# Approximate values from a learned model

formula & method & remark & threshold shift [V] \\
\hline
SiO₂/HfO₂ (amorphous, oxide dipole layer with In/Sc = 50/50) & ML-r2SCAN meta-GGA & a learned potential made the glass; this method failed a lab check; the HfO2 is largely crystalline & -0.121 \\
SiO₂/HfO₂ (amorphous, oxide dipole layer with Ta/Sn = 75/25) & ML-r2SCAN meta-GGA & a learned potential made the glass; this method failed a lab check; the HfO2 is largely crystalline & -0.218 \\
SiO₂/HfO₂ (amorphous, oxide dipole layer with Eu/Ba = 75/25) & ML-r2SCAN meta-GGA & a learned potential made the glass; this method failed a lab check; the HfO2 is largely crystalline & -0.707 \\
SiO₂/HfO₂ (amorphous, oxide dipole layer with Zr/Ag = 75/25) & ML-r2SCAN meta-GGA & a learned potential made the glass; this method failed a lab check; the HfO2 is largely crystalline & -0.425 \\
SiO₂/HfO₂ (amorphous, oxide dipole layer with Ba/Ho = 50/50) & ML-r2SCAN meta-GGA & a learned potential made the glass; this method failed a lab check; the HfO2 is largely crystalline & -0.921 \\
SiO₂/HfO₂ (amorphous, oxide dipole layer with Ga/Mo = 75/25) & ML-r2SCAN meta-GGA & a learned potential made the glass; this method failed a lab check; the HfO2 is largely crystalline & 0.092 \\
amorphous SiO2/HfO2 with an oxide layer of 50% Be and 50% Ra & ML-r2SCAN meta-GGA & a learned potential made the glass; this method failed a lab check; the HfO2 is largely crystalline & -0.669 \\
SiO₂/HfO₂ (amorphous, oxide dipole layer with Ba/Gd = 75/25) & ML-r2SCAN meta-GGA & a learned potential made the glass; this method failed a lab check; the HfO2 is largely crystalline & -1.159 \\
SiO₂/HfO₂ (amorphous, oxide dipole layer with Cs/Te = 75/25) & ML-r2SCAN meta-GGA & a learned potential made the glass; this method failed a lab check; the HfO2 is largely crystalline & -1.826 \\
amorphous SiO2/HfO2 with an oxide layer of Po, at 3.6×10¹⁴ cations/cm² & ML-r2SCAN meta-GGA & a learned potential made the glass; this method failed a lab check; the HfO2 is largely crystalline & -0.844 \\
SiO₂/HfO₂ (amorphous, oxide dipole layer with Tb/Be = 75/25) & ML-r2SCAN meta-GGA & a learned potential made the glass; this method failed a lab check; the HfO2 is largely crystalline & -0.330 \\
amorphous SiO2/HfO2 with an oxide layer of 75% B and 25% Y & ML-r2SCAN meta-GGA & a learned potential made the glass; this method failed a lab check; the HfO2 is largely crystalline & -0.229 \\